tin ditelluride has an ML-estimated work function that is 7.06 eV.
Sc₃Si₂ has an ML-estimated work function that is 3.58 eV.
SrP₂Se₆ has an ML-estimated work function that is 5.27 eV.